Values estimated by a neural network (not simulated directly)

Calculations on the (110) surface of MgInGa3 (space group P21/c) with an ML model of the study of adsorption in HSE06 (starting from r²SCAN's structures) yield an adsorption energy of H by HSE06 of 0.0 eV.
Calculations on the (110) facet of orthorhombic LiInMoO₄ (space group Imma, no. 74) with an ML model of the study of adsorption in HSE06+D4 (starting from r²SCAN+rVV10's structures) yield an adsorption energy of O by HSE06+D4 of 0.3 eV.
Calculations on the (210) facet of tetragonal Ca₂CrCo₂Ru₃Au (space group P4/mbm, no. 127) with ML-BEEF-vdW, on RPBE's structures yield an adsorption energy of H by BEEF-vdW of -0.6 eV.
With ML-RPBE, we obtain for the (100) surface of P4O6Se (space group P21/c) an adsorption energy of N by RPBE of 1.5 eV.